Neural-network predictions for real and hypothetical materials:

With ML-r2SCAN+rVV10, we obtain for Sb(0001) on Zr-ended CaZrO3(010) (orthorhombic perovskite structure) (remark: this method failed a lab check) an interfacial cleavage energy of 0.43 J/m².
With ML-r2SCAN+rVV10 with HSE06 band edges, we obtain for Ag2O(110) (Pn-3m) deposited on TiO2(100) (P4_2/mnm) a valence band offset of the film with respect to the substrate of 1.85 eV.
Calculations on Ta3Ti2At2N9 (Pc, monoclinic) with ML-r²SCAN yield a compression modulus of 78 GPa.
Calculations on amorphous Si83Ti17 oxide with ML-r²SCAN (remark: a learned potential made the glass) yield an energy of formation (E_form) of -2.94 eV per atom.
With ML-r²SCAN, we obtain for Cu7Ge3Pt14 (C2/m, monoclinic) a compression modulus of 214 GPa.
With ML-r2SCAN+U, we obtain for a (001) slab of MoOF3 (molybdenum oxytrifluoride) (P2_12_12_1, orthorhombic) (from the bulk band edges) an ionization energy of 7.99 eV.
Calculations on crystalline MoAlC2/a-HfO2 with ML-r²SCAN (remark: a learned potential made the glass) yield a work per unit area to separate the interface without relaxation of 2.41 J/m².
Calculations on Dy2MnO5 (P2_1/c, monoclinic) with ML-r2SCAN+U yield a conduction-band effective mass of 2.38 m₀.
With ML-HSE06, we obtain for N_O in Y2CuHfO6 (Pmc2_1, orthorhombic) (remark: further charges may be stable) a (0/−1) thermodynamic transition level above the valence band edge of 1.74 eV.
Calculations on Sc2Ir2S (P-6m2) with ML-r²SCAN yield a compression modulus of 149 GPa.
With ML-r2SCAN with hybrid band edges, we obtain for amorphous B0.7In0.3O1.09N0.27 on GaN (remark: a learned potential made the glass; this method failed a lab check) an electron injection barrier of 1.18 eV.
With ML-r²SCAN, we obtain for Hf2GeSb3 (P-4m2, tetragonal) (remark: without LO-TO splitting) a highest Γ-point phonon frequency of 208 1/cm.